Surrogate-model predictions

Pnma PtSi(100) on R-3m LiPb(11-20) by estimated r2SCAN+rVV10 → ideal work of separation (W_sep) 1.67 J/m²
Pm3̄m Ti₃AlN(100) grown on Fd3̄m LiZn(110) by estimated r2SCAN+rVV10 → ideal work of separation (W_sep) 2.06 J/m²
I4/mcm Fe₂B(211) grown on R3̄m Y₂C(101̄4) by estimated r2SCAN+rVV10 → ideal work of separation (W_sep) 3.14 J/m²
Bi(0001) on TiC(001) (rock salt structure) by estimated r2SCAN+rVV10 (remark: this method has passed no lab check, and failed one on pairs that react) → separation work 0.64 J/m²
P63/mcm Zr5Si3(10-10) on I-43d Y2C3(100) by estimated r2SCAN+rVV10 → ideal work of separation (W_sep) 2.71 J/m²
Fd-3m SrPd2(111) on Pm-3m LaMg(100) by estimated r2SCAN+rVV10 → ideal work of separation (W_sep) 1.93 J/m²
P-3m1 MgAl2C2(10-11) on P-3m1 La2O2S(01-11) by estimated r2SCAN+rVV10 → ideal work of separation (W_sep) 1.06 J/m²
P6₃/mcm Hf₅Ge₃(101̄0) grown on P2₁/c Sr₂B₂O₅(001) by estimated r2SCAN+rVV10 (remark: this method failed a lab check: work of separation) → ideal work of separation (W_sep) 1.81 J/m²
Mo(110) in contact with Nb-terminated Nb₂AlC(0001) by estimated r2SCAN+rVV10 (remark: this method has passed no lab check, and failed one on pairs that react) → separation work 5.39 J/m²
Cmcm NbB(001) grown on P6₃/mmc Hf₃Al₃C₅(0001) by estimated r2SCAN+rVV10 → ideal work of separation (W_sep) 3.2 J/m²
P63/mmc V2AlC(0001) on P63/mmc Ti2GaN(0001) by estimated r2SCAN+rVV10 → ideal work of separation (W_sep) 5.56 J/m²
C2/m Hf₂Te(100) grown on Pnma NiSi(001) by estimated r2SCAN+rVV10 → ideal work of separation (W_sep) 2.2 J/m²
P21/m Pt6Si5(001) on Pnma Ni2Si(100) by estimated r2SCAN+rVV10 → ideal work of separation (W_sep) 3.39 J/m²
P4₂/nmc ZrO₂(100) grown on Cmcm CaPtO₃(110) by estimated r2SCAN+rVV10 → ideal work of separation (W_sep) 2.68 J/m²
Fm3̄m Cu(111) grown on Fd3̄m ZrMo₂(100) by estimated r2SCAN+rVV10 → ideal work of separation (W_sep) 3.45 J/m²
Ni(001) in contact with HfSi₂(101) by estimated r2SCAN+rVV10 (remark: this method has passed no lab check, and failed one on pairs that react) → separation work 4.45 J/m²